Properties predicted by machine learning for known or invented materials (not calculations):

ML-r²SCAN+rVV10 with HSE06 band edges run on Fm-3m NaCl(100) on P21/m HfS3(001), fit 2 finished: valence band step from HfS3 to NaCl = -0.99 eV
ML-r²SCAN+rVV10 with HSE06 band edges run on GeTe(110) (Fm-3m) on an AlNbO4(001) (C2/m) substrate finished: valence band step from AlNbO4 to GeTe = 4.10 eV
ML-r²SCAN+rVV10 with HSE06 band edges run on F-43m ZnS(110) on P42/mnm SnO2(101), fit 2 finished: valence band step from SnO2 to ZnS = 1.60 eV
ML-r²SCAN+rVV10 with HSE06 band edges run on ZnWO4(111) (P2/c) on a CaTe(100) (Fm-3m) substrate finished: valence band step from CaTe to ZnWO4 = -3.38 eV